1. TiNi2Ga on InAs(110): ML-r2SCAN meta-GGA interface energy 0.70 J/m2
2. Mo$_2$B/InP(001) Schottky contact: ML-r2SCAN meta-GGA interface energy 1.03 J/m2
3. ZrIr$_2$/AlGaSb$_2$(001) Schottky contact: ML-r2SCAN meta-GGA interface energy 0.73 J/m2
4. Sc$_5$Si$_3$/Si(001) Schottky contact, with Te segregation: ML-r2SCAN meta-GGA interface energy 0.67 J/m2